Surrogate-model predictions for real and hypothetical materials.

SiO2 [I41/amd], (100) surface / an ML model of the study of adsorption in HSE06+D4 (starting from r2SCAN's structures) / adsorption energy ΔE_H calculated with HSE06+D4: 1.37 eV